ML estimates for known or invented materials (not first-principles results):

LaBiO₃ in R3c, no. 161; ML-DFT-r2SCAN; electronic permittivity by r2SCAN: 4.81
Li₇Ho₄Ir₂F₂₇ in C222₁, no. 20; ML-DFT-r2SCAN; formation energy: -3.32 eV per atom
Cu(001)/bismite-structured Bi₂O₃(−101); ML-r2SCAN+rVV10 (remark: this method failed a lab check); work of separation: 0.88 J/m²
TlV2Se2 in I4/mmm; ML-DFT-r2SCAN; bulk modulus: 43.9 GPa
Zn2AlSbTe2 in Cc; ML-DFT-r2SCAN; shear modulus: 26.6 GPa
amorphous Ti₂₅.₈La₉.₁O₆₅.₂; ML-DFT-r2SCAN (remark: a learned potential made the glass); static dielectric constant: 28.8
GeTiO₃ in Amm2, no. 38, (100) surface, from the bulk band edges; ML-DFT-r2SCAN; ionization energy: 5.67 eV
beryllium in copper at 750 K; ML-DFT-r2SCAN; free energy of segregation to grain boundaries: -0.40 eV
LaIr₂/Si(001) interface, with Hf segregated at the interface; ML-DFT-r2SCAN; interface energy: -0.36 J/m²
junction between Al₀.₇₅Ga₀.₂₅As₀.₅P₀.₅ and In₀.₅Ga₀.₅As on GaAs(110); ML-HSE06 + SOC (remark: this method failed a lab check); electron barrier from the first layer into the second: -0.39 eV
LuYGaSbO7 in Imma; ML-DFT-r2SCAN; predicted band gap: 3.45 eV
RuSi in P2₁3, no. 198, gallium at the silicon position; ML-DFT-HSE06 (remark: further charges may be stable); transition level above valence band (0/-1): 0.00 eV
ScGa₃/α-Ga₂O₃(0001) interface; ML-r2SCAN with HSE06 band edges (remark: this method failed a lab check); electron barrier: 0.18 eV
CaMnOS in P6₃mc, no. 186; ML-DFT-r2SCAN; formation energy: -2.18 eV per atom
SiGe(110)/SnO₂(100); ML-r2SCAN+rVV10 (remark: this method failed a lab check); work of separation: 2.19 J/m²
Hf(10-11)/hexagonal BN(0001); ML-r2SCAN+rVV10 (remark: this method failed a lab check); work of separation: 0.75 J/m²
RbTl3Sn2AsSe8 in P-1; ML-r2SCAN+rVV10; shear modulus: 8.0 GPa
Ga2TeSe4 in I4/m, F on Se's site; ML-r2SCAN with HSE06 band edges (remark: further charges may be stable); transition level above valence band (+1/0): 1.13 eV
Zr(0001)/anti-CdI2-structured Ta₂C(01−12); ML-r2SCAN+rVV10 (remark: this method failed a lab check); work of separation: 4.03 J/m²
CsKTiSe₃ in C2/m, no. 12; ML-r2SCAN+rVV10; electron effective mass: 4.1 electron masses
Sr₄CrSn₃Bi₄O₂₄ in I-4, no. 82; ML-DFT-r2SCAN; electron effective mass: 5.1 electron masses
ErBi₂O₄I in P4/mmm, no. 123, (103) surface, from the bulk band edges; ML-DFT-r2SCAN (remark: 4f levels left out); ionization energy: 5.81 eV
junction between In₀.₄₃₇₅Ga₀.₅₆₂₅As₀.₅₆₂₅P₀.₄₃₇₅ and Al₀.₁₈₇₅Ga₀.₈₁₂₅P on Al₀.₆₂₅Ga₀.₃₇₅P(001); ML-HSE06 + SOC (remark: this method failed a lab check); hole barrier from the first layer into the second: 0.71 eV
Mg₃Fe₃SbP in I4mm, no. 107; ML-DFT-r2SCAN; shear modulus: 43.9 GPa